Machine-learning estimates, not calculations

We ran ML-predicted r2SCAN+rVV10 on LaZn₅(0001)/AlP(110) (remark: this method failed a lab check: work of separation) and found that its work of separation per unit area is 1.5 J m⁻². When ZrN(100)/Mo₂B(101) is calculated with ML-predicted r2SCAN+rVV10, the work of separation per unit area is 3.3 J m⁻². We ran ML-predicted r2SCAN+rVV10 on HfRu(100)/AgI(100) (remark: this method failed a lab check: work of separation) and found that its work of separation per unit area is 2.1 J m⁻². When CuZn(110)/TeO₂(101) is calculated with ML-predicted r2SCAN+rVV10 (remark: this method failed a lab check: a work of adhesion's change between two substrates), the interface separation energy is 0.7 J m⁻². When YGa₂(0001)/AlF₃(0001) is calculated with ML-predicted r2SCAN+rVV10 (remark: this method failed a lab check: work of separation), the work of separation per unit area is 1.6 J m⁻². We ran ML-predicted r2SCAN+rVV10 on ScAl₃(110)/InF₃(011̄2) (remark: this method failed a lab check: work of separation) and found that its work of separation per unit area is 1.9 J m⁻². When Pd(100)/ε-GaSe(0001) is calculated with ML-predicted r2SCAN+rVV10 (remark: this method failed a lab check: work of separation), the work of separation per unit area is 1.1 J m⁻². We ran ML-predicted r2SCAN+rVV10 on PrHg(110)/HfMo₂(111) and found that its work of separation per unit area is 3.1 J m⁻². We ran ML-predicted r2SCAN+rVV10 on R32 Ni3Se2(01-12) on F-43m NiMnSb(111) and found that its work of separation per unit area is 2.4 J m⁻². We ran ML-predicted r2SCAN+rVV10 on Pm-3m ThRh3(100) on Im-3m Fe(100) and found that its work of separation per unit area is 5.5 J m⁻². When TiAl(110)/TaN(112̄0) [P6̄2m] is calculated with ML-predicted r2SCAN+rVV10, the work of separation per unit area is 3.7 J m⁻². We ran ML-predicted r2SCAN+rVV10 on P6/mmm AlB2(10-11) on Fm-3m TaN(100) and found that its work of separation per unit area is 2.3 J m⁻². We ran ML-predicted r2SCAN+rVV10 on In(001)/Zr₂InN(0001) and found that its work of separation per unit area is 2.9 J m⁻². We ran ML-predicted r2SCAN+rVV10 on PtAl(100)/TaGe₂(101̄0) and found that its work of separation per unit area is 2.5 J m⁻². When P-3m1 CaMg2As2(0001) on F-43m InAs(111)A is calculated with ML-predicted r2SCAN+rVV10, the work of separation per unit area is 0.8 J m⁻². When Pt(111)/CaI₂(0001) is calculated with ML-predicted r2SCAN+rVV10 (remark: this method failed a lab check: work of separation), the work of separation per unit area is 0.5 J m⁻².